Predictions of a model fitted to DFT (not simulated directly):

monoclinic Hf4Th2ScSnAuS15 (space group Cm) | ML-DFT (r2SCAN) | summed IR intensity ΣI_IR 10253 km/mol